These calculated values have been blurred a little, so none is exact

Task: estimate the approximate HSE06 result for the nearest-neighbour pair of an interstitial C atom and substitutional As on the Si site in silicon.
Answer: binding energy (attraction positive) for As_Si(+1) + C_i(0) → As_Si–C_i(+1) 0.17 eV

Task: estimate the approximate HSE06 result for the Sc_Si-Sc_Si complex in 4H-SiC (P63mc).
Answer: binding energy (positive if they attract) (Sc_Si(0) + Sc_Si(0) → Sc_Si–Sc_Si(0)) -0.49 eV

Task: estimate the approximate HSE06 result for La migration by the interstitial mechanism in ZnSe (F-43m) (zinc-blende, charge +3).
Answer: hopping barrier for long-range diffusion (in all three dimensions) 0.57 eV

Q: What does approximate HSE06 give for N at an O site paired with an extra, interstitial Li atom in baddeleyite-type HfO2?
A: The +2/0 level relative to the VBM is 1.45 eV.

Task: estimate the approximate HSE06 result for Au_i carrying total charge +3 in LaAlO3 (rhombohedral).
Answer: migration barrier (in all three dimensions) 2.8 eV

Q: What does approximate HSE06 give for Cr migration by the interstitial mechanism in La2O3 (P-3m1) (hexagonal, charge +3, unpaired electrons: 3) (remark: The lowest form's or the saddle's largest moves, in the smaller cell and then in HSE06, add up to over 0.8 Å, so HSE06's value is less sure)?
A: The energy barrier for diffusion (excluding formation) (within the (0 0 1) plane) is 1.31 eV.

Task: estimate the approximate HSE06 result for In replacing a Cd atom next to P replacing a Te atom in zinc-blende CdTe.
Answer: neutral-state association energy 2.2 eV

Q: What does approximate HSE06 give for a nearest-neighbor pair of a F_i interstitial and substitutional aluminum on the gallium sublattice in InGaZnO4 (P2/m) (an ordered alloy) (remark: Al_Ga–F_i can rearrange into a lower defect; F_i can rearrange into a lower defect)?
A: The neutral binding energy is 0.28 eV.

Task: estimate the approximate r2SCAN result for Fe(i)^+3 in YF3 (orthorhombic, unpaired electrons: 5).
Answer: diffusion barrier (along [0 1 0]) 1.73 eV

Task: estimate the approximate HSE06 result for Cr(i) carrying total charge +1 in InGaAs2 (ordered zinc-blende, unpaired electrons: 5).
Answer: migration energy (within the (0 0 1) plane) 0.11 eV

Task: estimate the approximate HSE06 result for a vacancy on the O sublattice adjacent to Na at a site normally held by Mg in MgO (Fm-3m).
Answer: binding energy for E_F pinned at mid-gap 0.89 eV

Q: What does approximate r2SCAN give for the +1 state of interstitially diffusing Sb in Cu2O (Pn-3m) (cuprite) (remark: The lowest form's or the saddle's largest moves, in the smaller cell and then in HSE06, add up to over 0.8 Å, so HSE06's value is less sure; In HSE06, in the smaller cell, the end of a hop relaxed to below the form that HSE06's barrier counts from, so that barrier may be too low by about 0.2 eV)?
A: The migration energy (in all three dimensions) is 0.64 eV.

Task: estimate the approximate HSE06 result for H at an interstitial site and a single Ca atom replacing Al on neighbouring sites in alpha-Al2O3 (R-3c).
Answer: binding energy for Ca_Al(-1) + H_i(+1) → Ca_Al–H_i(0) 1.02 eV

Q: What does approximate HSE06 give for the H interstitial with the O_Se substitutional defect as its nearest neighbour in bulk 2H-WSe2?
A: The binding energy (positive if they attract) (O_Se(0) + H_i(+1) → O_Se–H_i(+1)) is 0.23 eV.

Q: What does approximate HSE06 give for nitrogen on the oxygen site beside a F_O substitution in bixbyite In2O3?
A: The transition level for +1/0 relative to the VBM is 1.2 eV.

Task: estimate the approximate HSE06 result for Cl on O's site next to La on Zr's site in monoclinic ZrO2.
Answer: transition level above valence band (+4/+2) 0.3 eV

Task: estimate the approximate r2SCAN result for Na atom at an interstitial site in charge state +1 in GeO2 (α-quartz) (remark: 1 of the search's elastic bands or relaxations gave no result, which could hide a lower path).
Answer: hopping barrier for long-range diffusion (along [0 0 1]) 0.01 eV

Task: estimate the approximate r2SCAN result for F in interstitial configuration [-1] in bulk 2H-MoS2 (remark: r2SCAN's barrier changed by -0.11 eV from the smaller supercell to the larger, so it may not be converged in the cell's size).
Answer: long-range migration barrier (within the (0 0 1) plane) 1.12 eV

Task: estimate the approximate HSE06 result for a S_O substitution next to a K interstitial in α-quartz SiO2 (P3221) (remark: S_O–K_i(+2) is lower with its parts further apart; S_O–K_i(+1) is lower with its parts further apart).
Answer: thermodynamic +2/+1 level above the valence band 0.88 eV

Task: estimate the approximate HSE06 result for Cr migration by the interstitial mechanism in HfZrO4 (Pc) (ordered ferroelectric, charge +3, unpaired electrons: 3).
Answer: diffusion barrier (along [1 0 0]) 4.45 eV

Task: estimate the approximate HSE06 result for the 1NN complex of Li substituting for Ga with the Al_Ga substitutional defect in beta-Ga2O3.
Answer: transition level above valence band (+1/0) 1.1 eV

Q: What does approximate HSE06 give for a H atom at an interstitial site in bulk 2H-WS2?
A: The transition level below conduction band (0/-1) is 0.24 eV.

Q: What does approximate HSE06 give for the C_N-Li_i complex in wurtzite GaN (P63mc)?
A: The binding energy (positive if they attract) (C_N(-1) + Li_i(+1) → C_N–Li_i(0)) is 0.87 eV.

Task: estimate the approximate r2SCAN result for Ni(Rh) diffusing via V(Rh) in Rh (Fm-3m) (fcc).
Answer: energy barrier for diffusion (excluding formation) (in all three dimensions) 1.7 eV